Estimates, from a fitted model

For each compound: ML-estimated band-gap energy [eV]; ML-estimated atomic volume [Å^3]; ML-estimated compression modulus [GPa]; ML-estimated heat of formation [eV/atom]; ML-estimated Debye temperature [K]
CeHf$_{2}$MgS$_{6}$ is 1.11, 21.3, 74, -1.95, 289
K2TeB4O9 (P21) is 4.30, 12.96, 38, -2.32, 379
La0.995Eu0.005PO4 is 7.97, 12.70, 120, -3.43, 483
CsZnBr$_{3}$ is 5.10, 34.7, 12, -1.60, 120
Ca1.95Mg0.05Os2O7 is 0.17, 12.05, 170, -2.01, 483
CuGaBr4 is 3.47, 29.2, 17, -0.92, 153
AgGaSnSe$_{4}$ is 1.57, 26.1, 32, -0.49, 193
KAsP$_{2}$S$_{6}$ is 2.82, 24.3, 16, -0.56, 207